{"compound": "La16GeSi23O72", "space_group": "Cm", "method": "ML-r²SCAN", "bulk modulus B [GPa]": 112}
{"compound": "monoclinic Cs1 In1 P2 S7", "space_group": "No. 5", "method": "ML-r²SCAN+rVV10", "hole effective mass m_h* [m_0]": 2.27}
{"compound": "ZnSiP2", "space_group": "Imm2", "method": "ML-r²SCAN+rVV10", "predicted VBM–CBM gap [eV]": 0.94}
{"compound": "ZrAl3(001) contact to BaWO4(001)", "method": "ML-r²SCAN+rVV10 with HSE06 band edges", "remark": "this method failed a lab check", "φ_Bn [eV]": 1.14}
{"compound": "1L-ZrS3 in contact with Tl(0001)", "method": "ML-r²SCAN+rVV10", "unrelaxed work of adhesion [J/m²]": 0.48}
{"compound": "Zr3Mn4Nb3Cd2Bi4", "space_group": "Im-3m", "method": "ML-r²SCAN", "ΔE_f [eV atom⁻¹]": -0.06}
{"compound": "triclinic La4 S22 Si4 V5", "space_group": "No. 2", "method": "ML-r²SCAN+U", "m_e* [m_0]": 8.2}
{"compound": "orthorhombic Pd5 Ti1", "space_group": "No. 65", "method": "ML-r²SCAN", "bulk modulus B [GPa]": 190}
{"compound": "NbTe4(100) contact to ZnSe(110)", "method": "ML-r²SCAN+rVV10 with HSE06 band edges", "remark": "this method failed a lab check", "φ_Bn [eV]": 1.29}
{"compound": "CaNdBO4", "space_group": "Cmmm", "system": "(010) surface", "method": "an ML model of the study of adsorption in HSE06+D4 (starting from r²SCAN's structures)", "ΔE_ads(OH) at the HSE06-D4 level [eV]": 1.63}
{"compound": "1L-BiOBr in contact with Fe(110)", "method": "ML-r²SCAN+rVV10 with HSE06 band edges", "remark": "this method failed a lab check", "φ_Bn [eV]": -0.56}
{"compound": "TiTaN2", "space_group": "P63/mmc", "system": "neutral N vacancy, N-rich", "method": "ML-r²SCAN", "defect formation energy [eV]": 2.41}
{"compound": "WO3(001) (monoclinic tungsten trioxide structure)–Pd(111) interface", "method": "ML-r²SCAN+rVV10 with HSE06 band edges", "φ_Bn [eV]": 0.35}
{"compound": "Sn4As3/β-Ga2O3(001)", "method": "ML-r²SCAN with HSE06 band edges", "remark": "this method failed a lab check", "φ_Bn [eV]": 0.76}
{"compound": "amorphous Pb0.55Hf0.45O0.71N0.49", "method": "ML-r²SCAN+rVV10", "remark": "a learned potential made the glass", "tensile modulus [GPa]": 72}
{"compound": "CaCO3(10−14) (calcite structure)–Zn(0001) interface", "method": "ML-r²SCAN+rVV10", "remark": "this method failed a lab check", "work of separation (WoS) [J/m²]": 0.44}
{"compound": "1L-BiOI in contact with CoSi2(110)", "method": "ML-r²SCAN+rVV10", "unrelaxed work of adhesion [J/m²]": 0.32}
{"compound": "tetragonal As1 Cs1 Li2 Se4(101)", "space_group": "No. 82", "method": "ML-r²SCAN+rVV10", "surface energy [J/m²]": 0.32}
{"compound": "amorphous Te72Si20Se8", "method": "ML-r²SCAN+rVV10", "remark": "a learned potential made the glass", "mass density [g/cm3]": 4.81}
{"compound": "cubic Al1 In7 P8", "space_group": "No. 216", "system": "phosphorus-on-aluminum antisite", "method": "ML-HSE06", "remark": "further charges may be stable", "charge-state transition level (+1/0) referenced to the VBM [eV]": 1.00}
{"compound": "amorphous SnO2-La2O3-Al2O3 (13.9 mol% La2O3 and 12.7 mol% Al2O3, balance SnO2)", "method": "ML-r²SCAN", "remark": "a learned potential made the glass", "predicted bandgap energy with band tails included [eV]": 3.05}
{"compound": "monoclinic Ge4 Pd3", "space_group": "No. 12", "method": "ML-r²SCAN", "shear modulus μ [GPa]": 35.2}
{"compound": "RuP2(101) on a BaPdS2(110) substrate", "method": "ML-r²SCAN+rVV10", "remark": "this method failed a lab check", "work of interfacial separation [J/m²]": 0.94}
{"compound": "Ni2Sn3Ge2P4O20", "space_group": "C2/c", "method": "ML-r²SCAN", "high-frequency dielectric constant": 3.41}
{"compound": "YN(100)/cubic PbTiO3(110) stack, coincidence cell 2", "method": "ML-r²SCAN+rVV10 with HSE06 band edges", "E_v(YN) - E_v(PbTiO3) [eV]": 1.72}
{"compound": "HfSr3O10", "space_group": "C2/c", "method": "ML-r²SCAN", "ΔE_f [eV atom⁻¹]": -2.09}
{"compound": "Cd2GeAs4(100)/TiO2(112) [I4_1/amd] stack", "method": "ML-r²SCAN+rVV10 with HSE06 band edges", "E_v(Cd2GeAs4) - E_v(TiO2) [eV]": 3.07}
{"compound": "orthorhombic Br1 O4 Tm1 W1", "space_group": "No. 21", "method": "ML-r²SCAN", "high-frequency dielectric constant": 3.52}
{"compound": "Be3LaMnVO8", "space_group": "P21/m", "method": "ML-r²SCAN+U", "ΔE_f [eV atom⁻¹]": -2.92}
{"compound": "tetragonal Ca1 Mg4 Zn2", "space_group": "No. 139", "system": "neutral zinc-site vacancy, μ_Zn at the Zn-rich limit", "method": "ML-r²SCAN", "defect formation energy [eV]": 0.91}
{"compound": "monoclinic C6H20N2O8P2", "space_group": "No. 14", "method": "ML-r²SCAN+rVV10", "m_e* [m_0]": 1.57}
{"compound": "tetragonal Cu4 Ga1 Pt5", "space_group": "No. 123", "method": "ML-r²SCAN", "predicted VBM–CBM gap [eV]": 0.00}